Approximate values from a learned model for materials that may not exist (not calculations).

We ran ML-r²SCAN on monoclinic Zr2SiN4 (P2_1/m, monoclinic) and found that its κ_min is 1.81 W m-1 K-1. We ran ML-r²SCAN on cubic PtRh7 (Fm-3m, cubic) and found that its bulk modulus −V(∂P/∂V) is 282 GPa. When tetragonal Y2Ge (I4/mmm, tetragonal) is calculated with ML-r²SCAN, the elastic constant C44 is 37.8 GPa. We ran ML-r²SCAN on tetragonal InSiSbO6 (P4_2nm, tetragonal) and found that its dimensionless Fröhlich hole–phonon coupling constant is 2.77. We ran ML-r²SCAN on tetragonal La2MnPt3Ge4 (P-4m2, tetragonal) and found that its B/G ratio is 2.58. We ran ML-r2SCAN+rVV10 on trigonal AsTeCl (P3m1, trigonal) and found that its max. phonon frequency is 252 cm^-1. When cubic Co7Au (Fm-3m, cubic) is calculated with ML-r²SCAN, the absolute spin polarisation at the Fermi level is 68.4 %. We ran ML-r²SCAN on orthorhombic Ca7Mg3GePt4 (Cmmm, orthorhombic) and found that its longitudinal wave speed cL is 3.79 km/s.